Estimated by a model fitted to DFT

* rutile SnO2, nearest-neighbor pair of a vacancy on the Sn site and a Si atom occupying an O site: estimated HSE06 (remark: shallow levels aren't counted) energy of the 0/-1 transition below the conduction band bottom 0.02 eV